Learned estimates of DFT results for possibly hypothetical materials:

IrSbSe (P2_1/c) was studied in ML-r2SCAN, where its ΔE to next CB equals 0.03 eV.
Within ML-PBEsol+U, RhZnCa3O6 (C2/c) is found to have a wavenumber of the most intense infrared band of 501 cm⁻¹.
the Si-terminated caesium chloride-structured RuSi(111)/Cr(110) interface was studied in ML-r²SCAN+rVV10, where its equilibrium interfacial distance d0 equals 1.87 Å.
Ga3Cu3Te4Se2 (Cc) was studied in ML-r²SCAN+rVV10, where its estimated hydrostatic deformation potential of the lowest direct gap (dE/d ln V) equals -4.27 eV.